Output of a DFT surrogate for real and hypothetical materials (not calculations)

Task: estimate the ML-HSE06 hybrid DFT result for TiMgAg2S4 in I-42m, tetragonal.
Answer: electronic contribution to the dielectric constant 5.85